Surrogate-model predictions

F-43m GaAs(111)A on R-3m MgAl2Se4(0001)
functional: ML-predicted r2SCAN+rVV10
work of separation (WoS): 0.3 J/m²

PrMg(100) (Pm-3m)/CoGa(110) (Pm-3m) interface
functional: ML-predicted r2SCAN+rVV10
work of separation (WoS): 2.7 J/m²

W(110) (Im-3m)/ScAlO3(110) (Pnma) interface
functional: ML-predicted r2SCAN+rVV10
remark: this method failed a lab check: work of separation
work of separation (WoS): 1.7 J/m²

Hf2Te(100) (C2/m)/CoSn2(101) (I4/mcm) interface
functional: ML-predicted r2SCAN+rVV10
work of separation (WoS): 1.5 J/m²

Pnnm CuSe2(101) on Pnma GeS(100)
functional: ML-predicted r2SCAN+rVV10
remark: this method failed a lab check: work of separation
work of separation (WoS): 0.3 J/m²

Mo(110) on ThO2(110) (fluorite structure)
functional: ML-predicted r2SCAN+rVV10
remark: this method failed a lab check: a work of adhesion's change between two substrates
interfacial cleavage energy: 1.4 J/m²

Pbcn Mo2C(010) on I4/mcm Nb5Si3(110)
functional: ML-predicted r2SCAN+rVV10
work of separation (WoS): 5.4 J/m²

SnTe(100) (Fm-3m)/Cs2SnCl6(100) (Fm-3m) interface
functional: ML-predicted r2SCAN+rVV10
work of separation (WoS): 0.2 J/m²

Sn(100) (I4_1/amd)/Cu2HgSiTe4(110) (I-42m) interface
functional: ML-predicted r2SCAN+rVV10
remark: this method failed a lab check: work of separation
work of separation (WoS): 0.7 J/m²

Pd2Si(0001) (P-62m)/Ta2C(0001) (P-3m1) interface
functional: ML-predicted r2SCAN+rVV10
work of separation (WoS): 4.7 J/m²

NbTe2(20-1) (C2/m)/Zn(10-10) (P6_3/mmc) interface
functional: ML-predicted r2SCAN+rVV10
work of separation (WoS): 0.6 J/m²

Ca4Al6O13(100) (I-43m)/InGaSb2(001) (P-4m2) [zincblende (100)] interface
functional: ML-predicted r2SCAN+rVV10
work of separation (WoS): 0.8 J/m²

Pm-3m TmIn3(100) on Fm-3m PbTe(100)
functional: ML-predicted r2SCAN+rVV10
remark: this method failed a lab check: work of separation
work of separation (WoS): 1.3 J/m²

Ir2Si(010) (Pnma)/Zr5Te4(100) (I4/m) interface
functional: ML-predicted r2SCAN+rVV10
work of separation (WoS): 2.4 J/m²

R-3m PtCoO2(01-12) on P6/mmm SrAg5(10-10)
functional: ML-predicted r2SCAN+rVV10
work of separation (WoS): 2.1 J/m²

Au(110) (Fm-3m)/LaCuO2(11-20) (R-3m) interface
functional: ML-predicted r2SCAN+rVV10
remark: this method failed a lab check: work of separation
work of separation (WoS): 1 J/m²

YCu5(11-21) (P6/mmm)/BaAgSb(0001) (P6_3/mmc) interface
functional: ML-predicted r2SCAN+rVV10
remark: this method failed a lab check: work of separation
work of separation (WoS): 0.9 J/m²

MoB(001) (I4_1/amd)/TiRu(111) (Pm-3m) interface
functional: ML-predicted r2SCAN+rVV10
work of separation (WoS): 4.5 J/m²

R-3m Ba3Nb2O8(0001) on Fm-3m PbS(100)
functional: ML-predicted r2SCAN+rVV10
work of separation (WoS): 0.4 J/m²

I4/m Hf5Te4(110) on P42/mnm TaO2(101)
functional: ML-predicted r2SCAN+rVV10
work of separation (WoS): 1.2 J/m²

Co(110) (Fm-3m)/Ta5Si3(110) (I4/mcm) interface
functional: ML-predicted r2SCAN+rVV10
work of separation (WoS): 5.1 J/m²

Ag(111) bonded to Sr-terminated orthorhombic perovskite-structured SrZrO3(010)
functional: ML-predicted r2SCAN+rVV10
remark: this method failed a lab check: a work of adhesion's change between two substrates
interfacial cleavage energy: 0.8 J/m²

Yb(100) (Fm-3m)/Tm2O2S(0001) (P-3m1) interface
functional: ML-predicted r2SCAN+rVV10
remark: this method failed a lab check: work of separation
work of separation (WoS): 1.8 J/m²

TiIr3(111) (Pm-3m)/KO(111) (Cmce) interface
functional: ML-predicted r2SCAN+rVV10
remark: this method failed a lab check: work of separation
work of separation (WoS): 0.6 J/m²